Estimates, from a fitted model

Columns: ML-estimated linear expansion coefficient [ppm/K]; ML-estimated shear modulus [GPa]; ML-estimated highest zone-centre phonon frequency [cm⁻¹]
cerium(IV) germanate (No. 141): 5.2, 59, 779
Sr5Na2Ta2O11: 13.3, 53, 776
Mn0.7Zr0.3Al3: 14.2, 78, 404
HfPdO4: 5.0, 91, 742
RbGe2Pd2 (No. 139): 24.9, 17.4, 273
Yb0.2Nd0.8C0.94: 8.8, 41.0, 863
Co1.9Ni0.1N0.636Cr0.204: 13.4, 82, 628
MnCo1.46Fe0.54O4: 10.8, 63, 651
Co4H4MoO9: 13.3, 36.9, 2138
Ca0.001Pb0.999SiO3: 11.1, 34.5, 1082
Ti2W3N2O10: 2.9, 37.6, 1084
KYMo2O8: 14.3, 25.7, 928
Na5CrGe3O10: 14.2, 30.9, 826
BaNa0.02Li0.98F2.8O0.1: 27.9, 42.8, 433
AsH4InO6Sn: 15.1, 22.6, 2364
Eu3I7: 24.8, 8.9, 126
NbSi1.4B0.6: 7.8, 140, 608
CuFe(SO4)2: 9.7, 32.1, 1245
Pb0.7Bi0.3: 23.4, 10.7, 77.8
H5SiP2: 25.3, 6.4, 2470
RbNbMo2O7: 10.4, 60, 870
Tl2Be3S4: 15.3, 24.1, 628
Sr2PN3: 10.6, 53, 1055
Al2Zn3Ge3O12: 6.3, 80, 883